Surrogate-model predictions

Al3Sc(111) on B-ended MgB2(10−14) (aluminium diboride structure) by estimated r²SCAN+rVV10 (remark: this method has passed no lab check, and failed one on pairs that react) → work of separation (WoS) 1.94 J m⁻²
TaB(010) grown on GdSb(100) by estimated r²SCAN+rVV10 → work of interfacial separation 3.48 J m⁻²
Cmcm ZrGe2(021) on F-43m InP(110) by estimated r²SCAN+rVV10 (remark: this method failed a lab check: work of separation) → work of interfacial separation 1.06 J m⁻²
GaSb(110) grown on PbBr2(100) by estimated r²SCAN+rVV10 → work of interfacial separation 0.31 J m⁻²
CaMg2Bi2(0001) grown on WS2(0001) by estimated r²SCAN+rVV10 → work of interfacial separation 0.44 J m⁻²
SrY2O4(001) grown on Ca4Sb2O(001) by estimated r²SCAN+rVV10 → work of interfacial separation 0.88 J m⁻²
ScPt3(100) grown on SrNb4O6(001) by estimated r²SCAN+rVV10 → work of interfacial separation 2.4 J m⁻²
CaZnF4(001) grown on MgSc2S4(100) by estimated r²SCAN+rVV10 → work of interfacial separation 1.27 J m⁻²
P-31m Ta2N(10-10) on I4/mcm TiSb2(112) by estimated r²SCAN+rVV10 → work of interfacial separation 3.31 J m⁻²
monoclinic MoO2(100) grown on RbCaF3(110) by estimated r²SCAN+rVV10 (remark: this method failed a lab check: work of separation) → work of interfacial separation 1.56 J m⁻²
MnIr(101) grown on Ta3B2(111) by estimated r²SCAN+rVV10 → work of interfacial separation 4.64 J m⁻²
Cr2AlC(10-10) grown on PdTe(10-10) by estimated r²SCAN+rVV10 → work of interfacial separation 1.38 J m⁻²
TaIr3(111) grown on Si(110) by estimated r²SCAN+rVV10 (remark: this method failed a lab check: work of separation) → work of interfacial separation 4.09 J m⁻²
Pm(0001) grown on BeO2H2(001) by estimated r²SCAN+rVV10 (remark: this method failed a lab check: work of separation) → work of interfacial separation 0.88 J m⁻²
R-3m B13C2(01-12) on P21/c Pd7Se2(10-1) by estimated r²SCAN+rVV10 → work of interfacial separation 3.75 J m⁻²
MoN(11-20) grown on MgAl2O4(111) by estimated r²SCAN+rVV10 (remark: this method failed a lab check: work of separation) → work of interfacial separation 2.78 J m⁻²
V2GaC(0001) grown on Cs2PbCl6(100) by estimated r²SCAN+rVV10 (remark: this method failed a lab check: work of separation) → work of interfacial separation 0.77 J m⁻²
NiB(110) grown on CaAg(001) by estimated r²SCAN+rVV10 → work of interfacial separation 2.66 J m⁻²
Pnma NiGe(001) on R-3m KTbS2(0001) by estimated r²SCAN+rVV10 (remark: this method failed a lab check: work of separation) → work of interfacial separation 0.32 J m⁻²
Ti8C5(01-12) grown on CoO(100) by estimated r²SCAN+rVV10 (remark: this method failed a lab check: work of separation) → work of interfacial separation 3.28 J m⁻²
RbLaSe2(10-14) grown on hexagonal MoTe2(0001) by estimated r²SCAN+rVV10 → work of interfacial separation 0.33 J m⁻²
FeSi(100) grown on LiI(100) by estimated r²SCAN+rVV10 → work of interfacial separation 0.94 J m⁻²
Rb2PbCl6(111) grown on BaGeF6(11-20) by estimated r²SCAN+rVV10 → work of interfacial separation 0.32 J m⁻²
Ta(100) grown on NiSi2(111) by estimated r²SCAN+rVV10 → work of interfacial separation 4.16 J m⁻²
VN(100) grown on BiSe2(100) by estimated r²SCAN+rVV10 (remark: this method failed a lab check: work of separation) → work of interfacial separation 0.97 J m⁻²
Mo3Ge(100) grown on Ag2O(100) by estimated r²SCAN+rVV10 (remark: this method failed a lab check: work of separation) → work of interfacial separation 3.88 J m⁻²
Sn(100) grown on Pt3Si(10-1) by estimated r²SCAN+rVV10 → work of interfacial separation 2.12 J m⁻²
ThTe(110) grown on YAg(100) by estimated r²SCAN+rVV10 → work of interfacial separation 1.67 J m⁻²
Sn(100) on Li3PO4(010) (lithiophosphate structure) by estimated r²SCAN+rVV10 (remark: this method failed a lab check: a work of adhesion's change between two substrates) → work of separation (WoS) 0.34 J m⁻²
ScGe(111) grown on Ca3Ti2O7(100) by estimated r²SCAN+rVV10 (remark: this method failed a lab check: work of separation) → work of interfacial separation 1.05 J m⁻²
AlB2-type YSi2(11-20) grown on HfSi2(021) by estimated r²SCAN+rVV10 → work of interfacial separation 1.76 J m⁻²
NiAl(110)/corundum-structured In2O3(0001) by estimated r²SCAN+rVV10 (remark: this method failed a lab check: a work of adhesion's change between two substrates) → work of separation (WoS) 2.1 J m⁻²